Within ML-DFT (r2SCAN), Rh2Ga9Al in #123 is found to have a shear modulus of 24.9 GPa.